Estimated by a model fitted to DFT

formula & space group & system & theory & E$_{bind}$ (C$_\text{Hf}$′′ + Cu$_\text{i}$′ -> (C$_\text{Hf}$-Cu$_\text{i}$)′′′, isolated defects minus complex) [eV] \\
\hline
monoclinic HfO2 & P21/c & C on Hf's site next to interstitial Cu & ML-predicted HSE06 & 3.15 \\